Compound	Space group	Case	Method	Result
La2RuAgMg	P21/m	-	ML-r²SCAN	imaginary part of the dielectric constant due to interband transitions at 5 eV 5.47
Rb3Sc8Al2Bi6P2	P-3m1, trigonal	-	ML-r2SCAN+rVV10	650 nm reflectance 38.6 %
Re8GeSi	Amm2	-	ML-r²SCAN	ρ 18.2 g/cm³
Mg3Bi(InO3)3	R-3	at 300 K	ML-r²SCAN	thermal-conductivity-weighted median phonon lifetime 19.9 ps
PdSc6Se3S2	C2/m, monoclinic	-	ML-r²SCAN	(ρλ)_max (worst transport axis) 35.9 ×10⁻¹⁶ Ω m²
C12H8Cl2O4Ni	P2_1/c, monoclinic	-	ML-r2SCAN+rVV10	C13 12 GPa
Mn12B29	P-1, triclinic	-	ML-r2SCAN+U	electron density-of-states effective mass 3.7 m₀
CaMg2Au4Al	R-3m, rhombohedral	-	ML-r²SCAN	volume 19.3 Å³ per atom